Approximate values: calculated results with some random noise added.

For the W_Hf-Sr_Hf associate in ordered Hf0.5Zr0.5O2 (Pc, #7, ordered alloy) (remark: some electrons of Sr_Hf–W_Hf(-5) may be the host's own; Sr_Hf–W_Hf(-5) may not be converged), the (3−/5−) defect level above the top of the valence band at the approximate DFT (r2SCAN) level of theory is 4.42 eV.
Modelling the F_i-V_Ge associate in zincblende Si0.5Ge0.5 (ordered alloy) (remark: v_Ge–F_i(+1) can rearrange into a lower defect; v_Ge–F_i can rearrange into a lower defect) with approximate hybrid DFT (HSE06), one finds that the (+/−) defect level above the top of the valence band is about -0.06 eV.
For reference, the approximate PBE0 (0/−) defect level above the top of the valence band for the V_Hf-Zr_Hf associate in ferroelectric orthorhombic HfO2 (remark: Zr_Hf–v_Hf(0) has rearranged away from the named sites; the host may rearrange around Zr_Hf–v_Hf(0); the host may rearrange around Zr_Hf–v_Hf(-1); Zr_Hf–v_Hf can rearrange into a lower defect) is 1.40 eV.
Entry for the N_O-Ga_Ge associate in tetragonal GeO2: approximate hybrid DFT (HSE06) (−/2−) defect level above the top of the valence band = 2.9 eV.
